Surrogate-model predictions

film of Hf₂Si (101) [I4/mcm] on Nb₄O₅ (101) [P4₂/nmc]
functional: estimated r2SCAN+rVV10
work of interfacial separation: 3.55 J/m^2

film of Ta₃B₂ (100) [P4/mbm] on SnO₂ (110) [P4₂/mnm]
functional: estimated r2SCAN+rVV10
remark: this method failed a lab check: work of separation
work of interfacial separation: 3.27 J/m^2

I4/mcm W5Si3(100) on I4/mmm Na2HgO2(001)
functional: estimated r2SCAN+rVV10
remark: this method failed a lab check: work of separation
work of interfacial separation: 2.29 J/m^2

film of MnO₂ (100) [P4₂/mnm] on BaSe₃ (100) [P4̄2₁m]
functional: estimated r2SCAN+rVV10
work of interfacial separation: 0.8 J/m^2

film of NbIr₃ (100) [Pm3̄m] on ZnS (110) [F4̄3m]
functional: estimated r2SCAN+rVV10
remark: this method failed a lab check: work of separation
work of interfacial separation: 2.34 J/m^2

film of In (001) [I4/mmm] on NbRh₃ (100) [Pm3̄m]
functional: estimated r2SCAN+rVV10
work of interfacial separation: 3.38 J/m^2

film of Cr₂AlC (101̄0) [P6₃/mmc] on Ge₂Sb₂Te₅ (0001) [P3̄m1]
functional: estimated r2SCAN+rVV10
remark: this method failed a lab check: work of separation
work of interfacial separation: 0.76 J/m^2

film of Li (111) [Im3̄m] on Ca₂PI (101̄4) [R3̄m]
functional: estimated r2SCAN+rVV10
remark: this method failed a lab check: work of separation
work of interfacial separation: 0.62 J/m^2

R-3c Ga2O3(0001) on P-3m1 MgBe2N2(0001)
functional: estimated r2SCAN+rVV10
work of interfacial separation: 2.6 J/m^2

film of Ir (111) [Fm3̄m] on HfSi₂ (021) [Cmcm]
functional: estimated r2SCAN+rVV10
work of interfacial separation: 4.82 J/m^2

film of V₅Si₃ (110) [I4/mcm] on Ca₃SnO (100) [Pm3̄m]
functional: estimated r2SCAN+rVV10
remark: this method failed a lab check: work of separation
work of interfacial separation: 1.59 J/m^2

film of YRh₂ (111) [Fd3̄m] on BiOBr (001) [P4/nmm]
functional: estimated r2SCAN+rVV10
remark: this method failed a lab check: work of separation
work of interfacial separation: 1.19 J/m^2

film of Be (101̄0) [P6₃/mmc] on Cs₂TeBr₆ (111) [Fm3̄m]
functional: estimated r2SCAN+rVV10
remark: this method failed a lab check: work of separation
work of interfacial separation: 0.59 J/m^2

film of TmTl (111) [Pm3̄m] on BaAg₂ (011) [Imma]
functional: estimated r2SCAN+rVV10
work of interfacial separation: 1.38 J/m^2

film of NiF₂ (110) [P4₂/mnm] on Ag₂MoO₄ (110) [Fd3̄m]
functional: estimated r2SCAN+rVV10
work of interfacial separation: 0.71 J/m^2

film of LuPd (110) [Pm3̄m] on HfC (100) [Fm3̄m]
functional: estimated r2SCAN+rVV10
work of interfacial separation: 2.34 J/m^2